Surrogate-model predictions

{"compound": "Im3̄m tungsten(110) with a Fm3̄m neodymium monosulfide (100) overlayer", "method": "ML-r²SCAN+rVV10", "work of separation [J/m²]": 2.1}
{"compound": "P6₃/mmc V₂GaC(0001) with a Pm3̄m NdHg(100) overlayer", "method": "ML-r²SCAN+rVV10", "work of separation [J/m²]": 3.1}
{"compound": "Fm3̄m rubidium chloride (100) with a P4̄m2 CdZnTe₂(100) [zincblende (110)] overlayer", "method": "ML-r²SCAN+rVV10", "work of separation [J/m²]": 0.2}
{"compound": "Pnnm CrB4(001) on P3121 AlPO4(10-10)", "method": "ML-r²SCAN+rVV10", "remark": "this method failed a lab check: work of separation", "work of separation [J/m²]": 1}
{"compound": "Cmc2₁ potassium trisulfide (010) with an I4/mmm titanium trialuminide (112) overlayer", "method": "ML-r²SCAN+rVV10", "remark": "this method failed a lab check: work of separation", "work of separation [J/m²]": 2.2}
{"compound": "C2/m Ga2O3(100) on Fm-3m RbCl(100)", "method": "ML-r²SCAN+rVV10", "work of separation [J/m²]": 0.3}
{"compound": "Pm3̄m scandium fluoride (110) with a Pnma SRO(100) overlayer", "method": "ML-r²SCAN+rVV10", "remark": "this method failed a lab check: work of separation", "work of separation [J/m²]": 2.1}
{"compound": "magnesium carbonate (101̄4)–platinum(001) interface", "method": "ML-r²SCAN+rVV10", "remark": "this method failed a lab check: a work of adhesion's change between two substrates", "work of separation [J/m²]": 0.6}
{"compound": "zirconium carbide (001)–aluminum(001) interface", "method": "ML-r²SCAN+rVV10", "remark": "this method has passed no lab check, and failed one on pairs that react", "work of separation [J/m²]": 2.2}
{"compound": "P2₁/c molybdenum dioxide (101̄) with a Fd3̄m LaRh₂(111) overlayer", "method": "ML-r²SCAN+rVV10", "work of separation [J/m²]": 2.4}
{"compound": "Fm-3m ThN(100) on R-3m PtCoO2(01-12)", "method": "ML-r²SCAN+rVV10", "work of separation [J/m²]": 3.2}
{"compound": "Cmcm indium(I) bromide (010) with a Pm3̄m SrMg(100) overlayer", "method": "ML-r²SCAN+rVV10", "remark": "this method failed a lab check: work of separation", "work of separation [J/m²]": 1.1}